| Compound | Space group | Functional | Remark | Result |
|---|---|---|---|---|
| CuNi8Ru3Pt3 | P4/mmm | ML-r²SCAN | - | plasma energy ħω_p 4.41 eV |
| amorphous SiO2 with a SiV metal gate | - | ML-r²SCAN | a learned potential made the glass; this method failed a lab check | gate electrode EWF 4.33 eV |